ML estimates:

ML-r²SCAN+rVV10 run on K2Ag2CeTe4 [C2/m, No. 12] finished: hole mass = 1.0 m_e
ML-r²SCAN+rVV10 run on C16H10FNOS [P-1, No. 2] finished: hole mass = 8 m_e
ML-r2SCAN run on Er2P4Se2O11 [I4/mmm, No. 139] finished: hole mass = 2.1 m_e
ML-r²SCAN+rVV10 run on In3As2P [I-4m2, No. 119] finished: hole mass = 0.4 m_e
ML-r2SCAN run on Ac2GeMoO8 [I-4, No. 82] finished: hole mass = 5 m_e
ML-r²SCAN+rVV10 run on CaZnS2 [Pmn2_1, No. 31] finished: hole mass = 1.1 m_e
ML-r2SCAN run on La3Sm3Re2O14 [Pmma] finished: hole mass = 7 m_e
ML-r²SCAN+rVV10 run on Ba6Ra4Se5O5 [P-43m, No. 215] finished: hole mass = 1.5 m_e
ML-r²SCAN+U+rVV10 run on KTiSnCl6 [C2] finished: hole mass = 6 m_e
ML-r²SCAN+U+rVV10 run on NH4CoVO4·H2O [Pnma, No. 62] finished: hole mass = 9 m_e
ML-r2SCAN run on AuIrSe2 [R-3m, No. 166] finished: hole mass = 0.8 m_e
ML-r2SCAN run on Ni4O(TaO4)2 [P-1, No. 2] finished: hole mass = 9 m_e
ML-r²SCAN+U run on NaV3O5(PO4)2 [Pna2_1, No. 33] finished: hole mass = 8 m_e
ML-r²SCAN+rVV10 run on C12H22N4O2 [Pmmm, No. 47] finished: hole mass = 5 m_e
ML-r²SCAN+U run on Al2UCl6 [P2_1/c, No. 14] finished: hole mass = 13 m_e
ML-r2SCAN run on La3AgGeTe7 [P63] finished: hole mass = 0.7 m_e